Values estimated by a neural network (not first-principles results):

ML-r²SCAN predicts that a BaGe6/SiGe(001) stack has a γ_int of 0.24 J/m2.
ML-r²SCAN gives the (11-20) facet of CoGaGe2 (space group P3m1) a r²SCAN adsorption energy of O of 0.02 eV.
ML-r²SCAN+rVV10 with HSE06 band edges gives the single-layer HfSe2/HfN(100) interface (remark: this method failed a lab check) an n-type Schottky barrier height of 0.13 eV.
ML-GGA-PBEsol gives NiIn3 (space group Cm) a resistivity ρ at 300 K of 16.8 micro-ohm cm.
ML-r²SCAN predicts that InGe6CN6 (space group P21/m) has an average linear thermal expansivity at T = 300 K of 4.8 ppm/K.
ML-r²SCAN+rVV10 with HSE06 band edges predicts that tetragonal XeF2(110) on top of cubic CeO2(111) has a VBM of XeF2 relative to CeO2 of -0.76 eV.
ML-r²SCAN predicts that the (1-10) facet of LaPd6HgBi4 (space group P-1) has a surface energy of 0.66 J/m2.
ML-r²SCAN+rVV10 predicts that CsAuPSe2S (space group C2/m) has a heat of formation of -0.62 eV/atom.
ML-r²SCAN predicts that a-HfO2 covered by crystalline Nb3HfN4, with 4.5 interfacial O atoms per nm² (remark: a learned potential made the glass; this method failed a lab check) has an eWF of 4.73 eV.
ML-r²SCAN predicts that melt-quenched amorphous Ta18.1Mg10.5Sc6.3O65.2 (remark: a learned potential made the glass) has an energy of formation per atom of -3.03 eV/atom.
ML-r²SCAN+rVV10 with HSE06 band edges predicts that the single-layer MoTe2/Ag(111) interface (remark: this method failed a lab check) has an n-type Schottky barrier height of 0.42 eV.
ML-r²SCAN predicts that Ca3Si2Sb4 (space group P21/c) has a high-frequency dielectric constant of 11.8.
ML-RPBE predicts that the (0001) facet of SrCa3GeSi (space group R-3m) has a RPBE ΔE_ads(*C) of 3.48 eV.
ML-r²SCAN with HSE06 band edges predicts that H in an interstitial position in NdMoO4Br (space group P-1) (remark: further charges may be stable; 4f levels left out) has a donor level (+1/0) above Ev of 1.92 eV.
ML-r²SCAN+rVV10 predicts that a film of orthorhombic Ta3S2(010) on trigonal CaMg2Sb2(10-11) (remark: this method failed a lab check) has a work of separation per unit area of 0.40 J/m2.
ML-r²SCAN gives Ag3HfBr2F6 (space group C2/m) a heat of formation of -2.14 eV/atom.
ML-r²SCAN with HSE06 band edges gives an O interstitial in Tl2(BO3)Br (space group P321) (in the growth regime where the defect forms most readily) (remark: further charges may be stable) a formation energy with the Fermi level at midgap of 1.80 eV.
ML-r²SCAN+rVV10 predicts that a film of trigonal SrZn2As2(10-11) on orthorhombic Bi2SiO5(100) (remark: this method failed a lab check) has a work of separation per unit area of 0.94 J/m2.
an ML model of a dielectric-dependent hybrid + SOC predicts that AgTaO3/K0.5Na0.5TaO3 on KTaO3(001) (remark: this method failed a lab check) has a CBM of K0.5Na0.5TaO3 relative to AgTaO3 of -0.01 eV.
ML-r²SCAN+U predicts that NaCeSO3F4 (space group P21/m) has a bulk modulus K of 52 GPa.
ML-r²SCAN predicts that the (100) facet of BaSn3O4 (space group P21/c) has a surface energy of 0.23 J/m2.
ML-r²SCAN predicts that the (001) surface of TaNiP (space group Pnma) has a vacuum work function of 4.38 eV.
ML-r²SCAN predicts that RuOsNi2 (space group Pmmn) has an estimated band gap of 0.00 eV.
ML-r²SCAN predicts that the (110) facet of CrRh3 (space group I4/mmm) has a surface energy of 2.57 J/m2.